compound, method, remark, electron barrier [eV]
amorphous Nd2O5 on InAs, ML-r²SCAN with hybrid band edges, a learned potential made the glass; this method failed a lab check; 4f levels left out, 3.32
amorphous Hf0.7Nb0.3O2.15 on monolayer MoS2, ML-r²SCAN with hybrid band edges, a learned potential made the glass; this method failed a lab check, 1.34
amorphous Pr0.7Hf0.3O1.65 on 4H-SiC, ML-r²SCAN with hybrid band edges, a learned potential made the glass; this method failed a lab check; 4f levels left out, 0.20
amorphous Ga0.6Sc0.4O1.5 on monolayer WSe2, ML-r²SCAN with hybrid band edges, a learned potential made the glass; this method failed a lab check, 0.57
amorphous Hf0.7Sn0.3O1.71N0.19 on monolayer MoS2, ML-r²SCAN with hybrid band edges, a learned potential made the glass; this method failed a lab check, 1.09
amorphous B0.6Ga0.4O1.5 on monolayer MoTe2, ML-r²SCAN with hybrid band edges, a learned potential made the glass; this method failed a lab check, 1.03
amorphous Zr0.8Mg0.2O1.8 on GaN, ML-r²SCAN with hybrid band edges, a learned potential made the glass; this method failed a lab check, 1.46
amorphous P0.9Tb0.1O2.4 on GaN, ML-r²SCAN with hybrid band edges, a learned potential made the glass; this method failed a lab check; 4f levels left out, 4.83
amorphous Si0.8Ca0.2O1.8 on Si3Ge, ML-r²SCAN with hybrid band edges, a learned potential made the glass; this method failed a lab check, 2.92
amorphous In0.8Ta0.2O1.7 on Si, ML-r²SCAN with hybrid band edges, a learned potential made the glass; this method failed a lab check, -0.86
amorphous Hf0.9Er0.1O1.95 on GaN, ML-r²SCAN with hybrid band edges, a learned potential made the glass; this method failed a lab check; 4f levels left out, 1.85
amorphous Si0.7Ge0.3O2 on Si, ML-r²SCAN with hybrid band edges, a learned potential made the glass; this method failed a lab check, 2.26
amorphous Ga0.5Zr0.5O1.5N0.17 on InAlAs2, ML-r²SCAN with hybrid band edges, a learned potential made the glass; this method failed a lab check, 1.01
amorphous Sc0.6Ge0.4O1.7 on monolayer MoS2, ML-r²SCAN with hybrid band edges, a learned potential made the glass; this method failed a lab check, 1.89
amorphous Si0.7Zr0.3O2 on InSb, ML-r²SCAN with hybrid band edges, a learned potential made the glass; this method failed a lab check, 4.18
amorphous Sc0.7Hf0.3O1.41As0.16 on GaN, ML-r²SCAN with hybrid band edges, a learned potential made the glass; this method failed a lab check, 1.49